{"compound": "(La2O3)0.639(SiO2)0.361 glass", "method": "ML-r²SCAN", "remark": "a learned potential made the glass", "estimated band gap including tail states [eV]": 4.10}
{"compound": "MnTe (10-10) surface", "space_group": "P6_3/mmc", "method": "an ML model of the study of adsorption in HSE06 (starting from r2SCAN's structures)", "E_ads(H) from HSE06 [eV]": 0.57}
{"compound": "KSbO3–SrSnO3 heterointerface (substrate: K0.5Ag0.5TaO3(001))", "method": "an ML model of a dielectric-dependent hybrid with spin–orbit coupling", "remark": "this method failed a lab check", "barrier height for holes going from the first layer to the second layer [eV]": 0.28}
{"compound": "TiN(001) on BAs(110) (zinc blende structure)", "method": "ML-r2SCAN+rVV10 with HSE06 band edges", "barrier height ΦBn [eV]": 1.31}
{"compound": "Rb3Na3Tl2Fe4Br24", "space_group": "C2", "method": "ML-r2SCAN+U+rVV10", "estimated Eg [eV]": 1.57}
{"compound": "MnFeHfN3 (-112) surface", "space_group": "P-1", "method": "ML-PBEsol", "surface energy per unit area [J/m^2]": 1.44}
{"compound": "a-SiO2/AcO_x/a-HfO2 (3.6×10¹⁴ Ac atoms/cm² in the interlayer)", "method": "ML-r²SCAN", "remark": "a learned potential made the glass; this method failed a lab check; the HfO2 is largely crystalline", "gate threshold voltage shift [V]": -0.599}
{"compound": "Si0.82B0.11Sr0.07O0.064N1.208 glass", "method": "ML-r²SCAN", "remark": "a learned potential made the glass", "dielectric constant κ (static)": 8.8}
{"compound": "Bi3AsTe6", "space_group": "Pm", "system": "(010) surface, from the bulk band edges", "method": "ML-r2SCAN+rVV10", "ionization energy [eV]": 4.87}
{"compound": "Co4B6O13", "space_group": "I-43m", "method": "ML-r2SCAN+U", "remark": "without LO-TO splitting", "highest phonon wavenumber at q = 0 (without LO–TO splitting) [cm^-1]": 1092}
{"compound": "Fe2Ti2O7 (111) surface", "space_group": "C2/m", "system": "from the bulk band edges", "method": "ML-r²SCAN", "ionization energy [eV]": 7.05}
{"compound": "orthorhombic ZrGe2(010)/NaCl-type NdS(100) stack", "method": "ML-r2SCAN+rVV10", "remark": "this method failed a lab check", "work of separation per unit area [J/m^2]": 1.74}
{"compound": "orthorhombic YGe(111) deposited on orthorhombic FeP2(001)", "method": "ML-r2SCAN+rVV10 with HSE06 band edges", "remark": "this method failed a lab check", "barrier height ΦBn [eV]": 0.79}
{"compound": "Pnma Cr3C2(001) on Im-3m Ta(110)", "method": "ML-r2SCAN+rVV10", "remark": "this method failed a lab check", "work of separation per unit area [J/m^2]": 5.39}
{"compound": "TiNb2C (110) surface", "space_group": "I4/mcm", "method": "ML-r²SCAN", "WF [eV]": 3.70}
{"compound": "P8H9N3", "space_group": "P2_1/c", "method": "ML-r2SCAN+rVV10", "average electron effective mass [m_0]": 2.19}